Within ML-r2SCAN, Cr2MgRu (P4/mmm, tetragonal) is found to have an estimated band gap of 0.0 eV.

Within ML-HSE06 + spin-orbit coupling, MgS1−xSex (x = 0.1875)/In0.375Al0.4375Ga0.1875Sb, pseudomorphic on InP(110) (remark: this method failed a lab check) is found to have a ΔEc (In0.375Al0.4375Ga0.1875Sb relative to MgS0.8125Se0.1875) of -0.2 eV.

the 3C-SiC(110)/Pd2Ge interface was studied in ML-r2SCAN with HSE06 band edges (remark: this method failed a lab check), where its n-type Schottky barrier equals 0.6 eV.

Within ML-r2SCAN, the (116) surface of FeIr4Ni4 (I4/mmm) is found to have a work function φ of 5.1 eV.

A neutral vacancy on the oxygen sublattice in ClP3O9 (I4/mmm, tetragonal) (O-rich) was studied in ML-r2SCAN, where its E_form equals 1.2 eV.

A dilute Al solute in Re (P63/mmc) was studied in ML-r2SCAN, where its enthalpy of dissolution of the solute from its elemental form equals -0.2 eV.

Within ML-r2SCAN+rVV10, Sr2OTe (P4/nmm, tetragonal) (at 300 K) is found to have an isotopically pure κph of 4 W m⁻¹ K⁻¹.

Ba3Mn2VO9 (P2/c, monoclinic) was studied in ML-r2SCAN+U, where its estimated band gap equals 1.1 eV.